| Formula | Theory | Barrier height ΦBn [eV] |
|---|---|---|
| TiN(001)/SnO2-ended BaSnO₃(001) (cubic perovskite structure) interface | ML-r2SCAN+rVV10 with HSE06 band edges | -0.70 |